ML-RPBE predicts that the (10-14) surface of WNiP2 [P63/mmc] has a hydrogen adsorption energy calculated with the RPBE functional of -0.70 eV.